Estimates for ideal, clean interfaces

* CrB(010) on top of LaSeF(101̄0): ML-r²SCAN+rVV10 (remark: this method failed a lab check: work of separation) work of separation 0.74 J/m²
* AlP(111)A on top of ThO₂(111): ML-r²SCAN+rVV10 work of separation 1.78 J/m²
* Fe(110) on top of TiGe₂(010): ML-r²SCAN+rVV10 work of separation 3.28 J/m²
* YZn(100) on top of Rh(110): ML-r²SCAN+rVV10 work of separation 4.95 J/m²
* Rh₂P(110) on top of Cu(110): ML-r²SCAN+rVV10 work of separation 2.83 J/m²
* Th(100) on top of Ca₃BiN(110): ML-r²SCAN+rVV10 (remark: this method failed a lab check: work of separation) work of separation 0.81 J/m²
* WN(101̄0) on top of Ba₂ZnBi₂(010): ML-r²SCAN+rVV10 (remark: this method failed a lab check: work of separation) work of separation 0.88 J/m²
* IrO₂(110) covered by Ca(001): ML-r²SCAN+rVV10 (remark: this method has passed no lab check, and failed one on pairs that react) work of separation 3.9 J/m²